formula & symmetry & system & method & remark & result \\
\hline
amorphous As$_{42}$Sb$_{11}$Se$_{23}$Te$_{24}$ & - & - & ML-HSE06 & a learned potential made the glass & predicted band gap excluding tail states 1.60 eV \\
AlSb (110) contacted by TaGe$_2$ & - & - & ML-r2SCAN & - & areal energy density of the interface 1.22 J m-2 \\
Sm2Pt2Ge & P4/mbm & - & ML-r2SCAN & - & shear modulus 34.0 GPa \\
Hg$_2$SiO$_4$ & P-3m1 & samarium-on-mercury substitution & ML-r²SCAN with HSE06 band edges & further charges may be stable; 4f levels left out & E(+1/0) - E$_{VBM}$ 2.45 eV \\